Estimated by a model fitted to DFT

* film of cubic Au(111) on tetragonal MnIr(110): estimated r²SCAN+rVV10 ideal work of separation 3.29 J/m^2